Machine-learning estimates, not calculations

Q: What does ML-estimated HSE06 give for interstitial H adjacent to interstitial vanadium in 2H-tungsten diselenide (remark: shallow levels aren't counted)?
A: The transition level ε(2+/3+) measured from the VBM is 0.21 eV.

Task: estimate the ML-estimated HSE06 result for a complex of niobium on the aluminum site and a Sn_Al substitution in wurtzite AlN (space group P63mc) (remark: shallow levels aren't counted).
Answer: transition level above valence band (-1/-2) 5.48 eV